Surrogate-model predictions.

We ran an ML model of the study of a defect (r²SCAN+rVV10, against HSE06's band edges) on the Na interstitial in Li₂SnTe₂Se [Cmc2₁, no. 36] (remark: further charges may be stable) and found that its defect's formation energy in mid-gap, under the growth that favours it is 0.6 eV.